Fe4CoSi [P3m1, #156] by ML-PBEsol => resistivity at 300 K 17 μΩ cm
RhIn2 [P-42_1m, #113] by ML-r²SCAN => resistivity at 300 K 24 μΩ cm
Yb2In2Cu13As2 [P-62m, #189] by ML-PBEsol => resistivity at 300 K 17 μΩ cm
Cr2GeSiTe2 [P-4m2, #115] by ML-r²SCAN => resistivity at 300 K 52 μΩ cm
NbV5Mo4 [P4/mmm, #123] by ML-PBEsol => resistivity at 300 K 13 μΩ cm
Ba6In5Ga5 [Pmmn] by ML-r²SCAN => resistivity at 300 K 163 μΩ cm
ScRe3 [Fm-3m, #225] by ML-r²SCAN => resistivity at 300 K 20 μΩ cm
Zr2Si3 [R-3m, #166] by ML-PBEsol + SOC => resistivity at 300 K 22 μΩ cm
Sm2Hf5B2Rh6Se2 [Cm, #8] by ML-r²SCAN => resistivity at 300 K 69 μΩ cm
Sr2PtZn3 [Cmc2_1, #36] by ML-r²SCAN => resistivity at 300 K 42 μΩ cm
CaPd2Cu3 [P6/mmm, #191] by ML-r²SCAN => resistivity at 300 K 6 μΩ cm
Ti7Ge [I4/mmm] by ML-r²SCAN => resistivity at 300 K 136 μΩ cm
Ge4As3 [R-3m, #166] by ML-PBEsol + SOC => resistivity at 300 K 19 μΩ cm
TbGa2 [Fd-3m, #227] by ML-r²SCAN => resistivity at 300 K 38 μΩ cm
Zr3Cu3C [Fd-3m, #227] by ML-PBEsol => resistivity at 300 K 151 μΩ cm
SrPd4Zr5Zn4 [I4/mcm] by ML-r²SCAN => resistivity at 300 K 94 μΩ cm